Machine-learning estimates, not calculations

## Fm-3m Rb2TeCl6(110) on Ama2 Sr2SnS4(100)
ML-r2SCAN+rVV10 results
work of interfacial separation: 0.24 J/m²

## hexagonal MnSb (10-10) on tetragonal Pb2ZrTiO6 (100) [perovskite (110)]
ML-r2SCAN+rVV10 results
remark: this method failed a lab check: work of separation
work of interfacial separation: 1.07 J/m²

## trigonal TiSe2 (0001) on trigonal BiPO4 (0001)
ML-r2SCAN+rVV10 results
remark: this method failed a lab check: work of separation
work of interfacial separation: 0.26 J/m²

## tetragonal Hf2Si (001) on tetragonal YSi2 (001)
ML-r2SCAN+rVV10 results
work of interfacial separation: 3.98 J/m²

## tetragonal Sn (110) on cubic RbF (100)
ML-r2SCAN+rVV10 results
remark: this method failed a lab check: work of separation
work of interfacial separation: 0.26 J/m²